Estimated by a model fitted to DFT

crystal	system	functional	binding energy with the Fermi level at the conduction band's bottom [eV]
sapphire (Al2O3)	iron at an aluminum site paired with sodium in place of one aluminum atom	ML-predicted HSE06	-1.32